Estimates, from a fitted model

For each compound: ML-estimated band gap [electron-volts]; ML-estimated Debye θ [K]
N₁₀H₇.₉Cs₀.₁ = 4.9, 280
AlSb0.75As0.25 (F-43m) = 1.6, 313
CsSn2As3 = 0.63, 180
KTbGeBr₆ = 3.4, 131
AsGa₀.₁In₀.₉ = 0.48, 248
PrLa₄As₁₂ = 0.53, 267
Nd₂HfTe₅ = 0.30, 203
Li₅Al₀.₉₉B₀.₀₁Se₄ = 3.7, 303
CuAlSe₁.₉ = 2.7, 279
OsP₀.₆As₁.₄ = 0.9, 439
Ce₀.₄₉Nd₀.₅₁NbO₄ (C2/c) = 3.4, 389
NaInS₀.₇₉Se₁.₂₁ = 2.5, 249
Eu₂PtS₄ = 1.1, 238
Pb0.94Sn0.06Se0.97Te0.03 (Fm-3m) = 0.16, 172
Al₂AgTe₃I = 2.4, 164
Ba₃Ag₄Se₃F₄ = 2.3, 223
CaAsF₅ = 6.4, 272
As₂Pt₂Se₅ = 1.0, 194
ZnAgAsS₄ = 2.1, 242
Cu₂ScSbO₆ = 2.5, 485
TlCd2InTe4 = 1.1, 143
NdErS₃ = 2.3, 284
CsLaZnS₃ = 3.5, 204
HfCd4H6Se2Cl14 = 3.9, 164